README: all listed values are machine-learned estimates of what the stated method would give and should not be cited as calculations or measurements. Some random noise has been added.

The relaxed work of separation (impurity left on the energetically preferred surface) for Pt(111) in contact with CuAl2-type Ni2B(101) across an interface containing 5.2e14 C atoms per square centimetre (remark: this method has passed no lab check, and failed one on pairs that react), according to surrogate r2SCAN+rVV10, is about 3.7 J/m².
Entry for Pt(111) on Al2O3(0001) (corundum structure) with B impurities at 2.6e14 cm⁻² where the two meet (remark: not checked against measurements): surrogate r2SCAN relaxed work of separation = 1.8 J/m2.
Density functional theory with surrogate r2SCAN+rVV10 puts the interfacial work of separation (both surfaces relaxed, impurity retained by the one that binds it more strongly) for a layer of Re(0001) on a substrate of ζ-Fe2N-type Mo2C(111) with 8.2 atoms/nm² of Mg sandwiched between them (remark: this method has passed no lab check, and failed one on pairs that react) at about 3.13 J/m².
For a system consisting of TiN(001) bonded to TiB(210) (FeB structure) with 6.4e14 atoms/cm² of C in between (remark: this method has passed no lab check, and failed one on pairs that react), the surrogate r2SCAN+rVV10 film-substrate work of separation (including relaxation, with the impurity remaining on the surface where it is more stable) is 1.36 J/m².
